## BiSn<sub>12</sub>Y<sub>2</sub>Se<sub>6</sub>S<sub>3</sub> (R-3m, #166)
ML-r2SCAN+rVV10 results
ε<sub>2</sub>^inter(0.5 eV): 15

## InTlRa<sub>2</sub>S<sub>5</sub> (Cmc2<sub>1</sub>, #36)
ML-r2SCAN+rVV10 and r2SCAN results
maximum longitudinal piezoelectric coefficient d<sub>33</sub>*: 11 pC/N

## C<sub>26</sub>Br<sub>36</sub>N<sub>4</sub>O<sub>8</sub>Zn (P-1, #2)
ML-r2SCAN + spin-orbit coupling results
valence-band linear Rashba/Dresselhaus spin-splitting coefficient: 0.000 eV Å

## Au<sub>7</sub>Ag<sub>4</sub>Pd (P2/m, #10)
ML-DFT (r2SCAN) results
volume-specific absorption cross-section σ<sub>abs</sub>/V of a small sphere in H₂O (700–1350 nm): 2.4 μm²/μm³

## C<sub>4</sub>H<sub>5</sub>N<sub>2</sub>O<sub>3</sub>P (P2<sub>1</sub>/c, #14)
ML-DFT (r2SCAN) results
gap to the next-higher conduction band: 0.0 eV

## Al<sub>14</sub>Zr<sub>10</sub>TeO<sub>43</sub> (Pmn2<sub>1</sub>, #31)
ML-hybrid DFT (HSE06) results
estimated E<sub>g</sub>^dir (with SOC): 3.9 eV

## non-crystalline SiYLuON (26 at.% Si, 12.4 at.% Y, 1.6 at.% Lu, 33.6 at.% O and 26.4 at.% N)
ML-r2SCAN+rVV10 results
remark: a learned potential made the glass
average number of nearest neighbors per cation: 4.8

## OsK<sub>4</sub>O<sub>5</sub> (I4, #79)
ML-DFT (r2SCAN) results
VB1–VB2 splitting in the spin channel of the VBM: 0.74 eV